| formula | space group | case | method | remark | result |
|---|---|---|---|---|---|
| ordered Sc₀.₂₅Al₀.₇₅N | Cm | S_N defect | ML-HSE06 hybrid DFT | further charges may be stable | (0/1+) donor level above the valence band 4.24 eV |
| lanthanum scandium sulfide LaSc₃S₆ | P2₁/m | (001) slab, from the bulk band edges | ML-r2SCAN meta-GGA | - | ionisation energy 5.32 eV |
| O₃Se(221̄) surface | C2/c | - | ML-r2SCAN meta-GGA | - | ionisation energy 9.27 eV |
| Ge₃Sb₄(101) surface | I4̄2m | - | ML-r²SCAN+rVV10 | - | surface energy γ 0.59 J m-2 |
| intermetallic NbV₄W | F4̄3m | - | ML-r2SCAN meta-GGA | - | compression modulus 223 GPa |
| FrAlH4 | I41/amd | (310) surface, from the bulk band edges | ML-r2SCAN meta-GGA | - | ionisation energy 6.21 eV |
| palladium iridium oxide PdIrO₄ | Cmmm | (010) slab | ML-RPBE | - | ΔE_CO* (RPBE) -0.92 eV |
| P4/nmm ThOTe(001) on Fm-3m NaBr(100) | - | - | ML-r²SCAN+rVV10 with HSE06 band edges | - | VBO (ThOTe relative to NaBr) 1.52 eV |
| amorphous B₃₅Zr₆₅ | - | - | ML-r2SCAN meta-GGA | a learned potential made the glass | volumetric mass density 6.13 g/cm3 |
| Cu₁₁S₁₀Si₂ | Cmcm | - | ML-r2SCAN meta-GGA | - | shear modulus 29.9 GPa |
| cubic strontium titanate (100)/cubic zinc aluminate (100) | - | - | ML-r²SCAN+rVV10 with HSE06 band edges | - | VBO (SrTiO₃ relative to ZnAl₂O₄) 1.62 eV |
| AgTlCuCl6 | C2 | - | ML-r²SCAN+rVV10 | - | m_h 3.5 m_0 |
| Y₂In deposited on zinc selenide (110) | - | - | ML-r2SCAN meta-GGA | - | energy per unit interface area -2.10 J m-2 |
| Mn3B7O13Cl | F-43c | - | ML-r²SCAN+U | - | estimated band-gap energy 4.55 eV |
| Cr6AlGe | Pm-3 | (110) surface | ML-r2SCAN meta-GGA | - | surface energy γ 1.98 J m-2 |
| amorphous Ge₂₆S₂₅Se₃₈Si₁₁ | - | - | an ML model of a learned potential | - | volumetric mass density 3.39 g/cm3 |
| intermetallic Y₂Ti₁₂Ir₃W | Cm | - | ML-r2SCAN meta-GGA | - | compression modulus 130 GPa |
| calcium molybdenum oxide Ca₂MoO₄ | I4/mmm | (110) slab, from the bulk band edges | ML-r²SCAN+U | - | ionisation energy 4.13 eV |
| ordered Sr₀.₇₅Ca₀.₂₅Ge₂ | R32 | - | ML-r2SCAN meta-GGA | - | intraband plasma energy at the r2SCAN level 0.90 eV |
| ordered BeSn₀.₅Si₀.₅P₂ | I4̄ | Ba_Sn defect | ML-DD-RSH-CAM | further charges may be stable | acceptor ionization energy (1−/0) 0.48 eV |
| V3Pt7 | C2/m | - | ML-r2SCAN meta-GGA | - | bare plasma frequency ω_pl 2.67 eV |
| MoSi₃/amorphous silica interface | - | - | ML-r2SCAN meta-GGA | a learned potential made the glass | W_sep (unrelaxed) 0.45 J m-2 |
| amorphous In₁₂Sc₃₇Se₅₁ | - | - | ML-r²SCAN with HSE06's shift | a learned potential made the glass; this method failed a lab check | estimated E_g (Tauc) 2.09 eV |
| AsCu₂PdSe₄ | Amm2 | migration of the arsenic interstitial, path: the easiest | ML-r²SCAN on a learned potential's paths | - | diffusion energy barrier 0.44 eV |